## cubic MgFeIn9 (Im-3m)
ML-r2SCAN meta-GGA results
largest sphere-integrated spin magnetic moment: 2.6 Bohr magnetons

## orthorhombic NiInFeSe4 (Imma)
ML-r²SCAN+U results
largest sphere-integrated spin magnetic moment: 3.4 Bohr magnetons

## tetragonal MnAlAg4Te3P2O6 (I-4)
ML-r²SCAN+rVV10 results
largest sphere-integrated spin magnetic moment: 4.2 Bohr magnetons

## rhombohedral Hf9V5Cr3S7 (R-3)
ML-r2SCAN meta-GGA results
largest sphere-integrated spin magnetic moment: 1.9 Bohr magnetons

## orthorhombic Mg3Co4 (Immm)
ML-r2SCAN meta-GGA results
largest sphere-integrated spin magnetic moment: 1.9 Bohr magnetons

## cubic HgIrO3 (Fd-3m)
ML-r2SCAN meta-GGA results
largest sphere-integrated spin magnetic moment: 0.4 Bohr magnetons

## orthorhombic Ce2Mn2Ag16PdAu18 (Amm2)
ML-r2SCAN meta-GGA results
largest sphere-integrated spin magnetic moment: 4.4 Bohr magnetons

## orthorhombic MoPO2 (Pnma)
ML-r2SCAN meta-GGA results
largest sphere-integrated spin magnetic moment: 1.4 Bohr magnetons